Ga3Mg2Cu2 (C2/m, #12) by ML-DFT-r2SCAN => bulk modulus 79 GPa
LiTlHVO3 (C2) by ML-r2SCAN+rVV10 => bulk modulus 34.5 GPa
Bi2Y (Cmce, #64) by ML-r2SCAN+rVV10 => bulk modulus 58 GPa
MnTmTlSe4 (P-1, #2) by ML-r2SCAN+rVV10 => bulk modulus 28.2 GPa
AlCu14LiS16 (Pmmm, #47) by ML-DFT-r2SCAN => bulk modulus 83 GPa
Fe2CoGe4Pt (R3m) by ML-DFT-r2SCAN => bulk modulus 123 GPa
RuLa3Ca (P1, #1) by ML-DFT-r2SCAN => bulk modulus 26.6 GPa
Ir7Ca4P6 (Im-3m, #229) by ML-DFT-r2SCAN => bulk modulus 165 GPa
RuCo3Si5 (Cm, #8) by ML-DFT-r2SCAN => bulk modulus 214 GPa
Au3RuP3 (Pm, #6) by ML-r2SCAN+rVV10 => bulk modulus 132 GPa
Sn2Os8Ta3Sc3 (Pm-3m, #221) by ML-r2SCAN+rVV10 => bulk modulus 255 GPa
MgY (Pm-3m, #221) by ML-DFT-PBEsol => bulk modulus 44.7 GPa